Approximate values from a learned model for known or invented materials:

1. Al1 Bi1 Fe2 O6 (R3), evaluated at temperature T = 300 K: ML-r2SCAN+U lattice heat diffusivity 1.64 mm²/s
2. Ca4 In2 Se5 Te2 (P4/mbm), evaluated at temperature T = 300 K: ML-r2SCAN+rVV10 lattice heat diffusivity 0.80 mm²/s